These calculated values have been blurred a little, so none is exact

Task: estimate the approximate HSE06 result for the F_O-Nb_Hf complex in monoclinic HfO2.
Answer: +1/0 thermodynamic level (from VBM) 4.99 eV